Estimates, from a fitted model

ML-estimated bulk modulus K [gigapascals]:
SrF₀.₁₆Cl₁.₈₄: 39
VGe₂: 130
PbTi₀.₂₉Hf₀.₇₁O₃: 110
Co0.9As0.1: 170
Al4Lu2O9 (Pbam): 190
KSc₃ (Pm3̄m): 25
Dy₃SbO₃: 100
C₃Li₇MgO₁₃P: 56
Sc₀.₂₅Ti₀.₇₅H₁.₅: 120
Ag₇C₃: 100
YO3: 130
Ba₁.₉Sr₀.₁CrSbO₆: 140
Ta₃.₂Zr₀.₈AlGe₃: 170
SbSe3: 20
CaGd₆Ga₂Ge₆O₂₅: 140
GdRh₃B₀.₂₂Ge₀.₂₂: 180
Ce₀.₉₉Fe₀.₀₁O₂: 210
SBr6: 9
SiBBr₇: 7.8
Mn0.5Fe0.5CrO4: 61
NiSiO3: 140
FeCl (I4₁/amd): 35
Rb₃AlBr₃Cl₃: 14
Ru0.45Co0.55O2 (P42/mnm): 220